Estimates, from a fitted model

Table. ML-estimated band gap [electron-volts].
Te0.99BiBrCl0.01, 0.58
SrCsAsSe4 (space group Pnma), 1.93
GdSbO4 (space group C2/c), 4.37
SmBr66, 1.87
BiCuOS0.91Se0.09, 1.06
Hg0.728Cd0.072In2.1Ag0.1Te4, 0.82
Sn0.9Cr0.1B2O3F2, 4.27
Ba2Co0.99Ni0.01WO6, 2.48
FeSiN2, 2.00
Tl2Co0.3Mn1.7O7, 1.60
Cd6HfBa6S14, 2.69
YLiS2, 3.60
K2PrCl5, 6.18
Cd0.4Mg0.6Se (space group P6_3mc), 2.98
CrYP2O6, 2.89
Al0.43Y0.57N (space group P6_3mc), 3.35
As1.2CoC0.8O6, 3.23
Gd4Si(SeO)4, 1.99
S0.06Te0.94, 0.44
Ru0.92In0.08P2, 0.81
Tb1.9Dy0.1SiSeO4 (space group Pbcm), 3.29
CdLa2Se4, 1.92
Cs0.9K0.1O1.87, 2.04
CsBa0.99Ca0.01AsS4, 2.93